Estimates, from a fitted model

Columns: ML-estimated band gap E_g [eV]; ML-estimated thermal conductivity [W/(m K)]; ML-estimated high-frequency dielectric constant
CuGa₃K₂S₆ is 2.44, 1.23, 4.44
Mg₃Sb₁.₃₉Bi₀.₆₁ is 0.33, 1.28, 13.3
CdNaRb₂Cl₆ is 4.62, 0.87, 2.68
Cr₀.₇₅Rh₀.₂₅AgIn₂S₆ is 1.26, 1.17, 8.3
RuSe₀.₂S₁.₈ (space group Pa3̄) is 1.27, 13.7, 13.4
Zr₀.₁₉Ti₀.₈₁SnSe₃ is 0.69, 0.80, 13.8
Eu₀.₉₅Tb₀.₀₅P₃O₉ is 3.81, 3.36, 2.66
MnAs₂O₄ is 3.18, 2.60, 3.64